In place of calculations or measurements, all entries below give a machine-learned model's estimate of what the named method would yield. Some random noise has been added.

Note that the surrogate HSE06 Eb (energy cost of separating the pair) for neutral defects for Hf on Ti's site next to interstitial Pt in anatase TiO2 (I41/amd) is about 0.7 eV.
For a substitutional Cd atom neighboring a W interstitial defect in diamond cubic Si (Fd-3m), the E_bind (neutral pair from neutral constituents, isolated defects minus complex) expected from surrogate HSE06 is about 1.59 eV.
What does surrogate HSE06 give for the Eb for neutral pair from neutral constituents (positive = bound) of the Cu–S complex (Cuᵢ–S_F) in fluorite CaF₂? 5.96 eV.
For the binding energy (positive if they attract) (between neutral defects) of a complex of a phosphorus atom occupying a titanium lattice site and platinum at an interstitial site in tetragonal SrTiO3 (No. 140), surrogate HSE06 yields 2.3 eV.
